Surrogate-model predictions

Substitutional Se next to interstitial vanadium in Si was studied in surrogate HSE06, where its binding energy (positive if they attract) (between neutral defects) equals 1.23 eV. Within surrogate HSE06, a complex of an extra H atom between lattice sites and Fe on the Si sublattice at nearest-neighbour separation in alpha-quartz SiO2 (P3221) is found to have a binding energy for Fe_Si(-1) + H_i(-1) → Fe_Si–H_i(-2) of -0.78 eV.